* amorphous Mg0.11Sb0.14Se0.75: ML-hybrid DFT (HSE06) (remark: a learned potential made the glass) estimated energy gap excluding band tails 1.78 eV